Rough figures, taken from calculations and perturbed at random

Interstitial H with Te occupying one Si site as its nearest neighbour in diamond cubic Si (Fd-3m) was studied in approximate HSE06, where its binding energy when E_F lies at mid-gap equals 2.1 eV. Within approximate HSE06, substitutional Ag on the Zn site and Li at a site normally held by Zn side by side in wurtzite ZnO (P63mc) (remark: a level of Li_Zn(0) may be missing; Li_Zn probably holds its hole too weakly here) is found to have a binding energy (positive if they attract) (between neutral defects) of 0.55 eV. The C_O-La_Al pair in α-Al2O3 was studied in approximate HSE06 (remark: C_O–La_Al(+6) may not be converged; C_O–La_Al(+4) may not be converged; the host may rearrange around C_O–La_Al(+4); the host may rearrange around C_O–La_Al(+6)), where its ε(+6/+4) referenced to the valence band edge equals 1.49 eV. Within approximate HSE06, Zr replacing a Si atom next to an O_i interstitial in low quartz (SiO2) is found to have a thermodynamic 0/-1 level above the valence band of 3.59 eV. Migration of interstitial iron in CdTe (F-43m) (zinc-blende, charge +1, unpaired electrons: 3) was studied in approximate r2SCAN (remark: The search reached its limit of time before it had tried every likely hop, so a lower path is likelier than usual), where its migration barrier (in all three dimensions) equals 0.69 eV. A nearest-neighbor pair of a vacant oxygen site and a W_Hf substitution in Hf0.5Zr0.5O2 in hafnia's polar orthorhombic form, with Hf and Zr in alternate (001) planes was studied in approximate HSE06, where its position of the +2/+1 level above the VBM equals 3.3 eV. Within approximate HSE06, the Ga interstitial next to Cd at a site normally held by Ga in wurtzite GaN (P63mc) is found to have a binding energy, neutral complex from neutral partners of 3.49 eV. Within approximate HSE06, a nearest-neighbor pair of a missing O atom and N at an O site in romarchite (SnO) is found to have a complex binding energy, N_O(-1) + v_O(0) → N_O–v_O(-1) of 0.31 eV. Within approximate HSE06, mobile interstitial Sb in the +1 charge state in Si3N4 (β-phase) is found to have a migration barrier (along [0 0 1]) of 0.16 eV. A complex of a Sr_Hf substitution and an O vacancy in polar orthorhombic HfO2 was studied in approximate HSE06, where its transition level above valence band (-1/-2) equals 5.06 eV. An Al_C substitution next to P at a C site in diamond was studied in approximate HSE06, where its thermodynamic +1/0 level above the valence band equals 0.96 eV. Within approximate HSE06, the Al_Si-V_O pair in hafnon, HfSiO4 is found to have a +2/+1 charge-state transition energy above the VBM of 0.62 eV. Migration of interstitial Co in BN (F-43m) (zinc-blende, charge 0, unpaired electrons: 1) was studied in approximate HSE06, where its hopping barrier for long-range diffusion (in all three dimensions) equals 1.16 eV. Substitutional indium on the germanium sublattice paired with sulfur substituting for germanium in Ge-I was studied in approximate HSE06, where its binding energy associated with In_Ge(-1) + S_Ge(+2) → In_Ge–S_Ge(+1) equals 1.04 eV. Within approximate HSE06, F on O's site next to Zr on La's site in hexagonal La2O3 (P-3m1) is found to have an association energy for F_O(+1) + Zr_La(-1) → F_O–Zr_La(0) of 0.63 eV. Ag(i)(+1) in WSe2 (P63/mmc) (bulk 2H) was studied in approximate r2SCAN, where its hopping barrier for long-range diffusion (within the (0 0 1) plane) equals 0.9 eV.